Learned estimates of DFT results for materials that may not exist

* KMnUBr6 (P-31c): ML-r2SCAN+U CB1–CB2 separation within the CBM spin channel 0.0 eV
* Cu8ZnSn2 (C2/m): ML-DFT (r2SCAN) absorptive part of the interband relative permittivity at 2 eV 14
* RbZn4B5O12 (P-1): ML-DFT (r2SCAN) F_vib(298 K) 71 meV per atom
* Sr2MnAlO6 (Fm-3m): ML-r2SCAN+U Ranganathan–Ostoja-Starzewski anisotropy index 0.05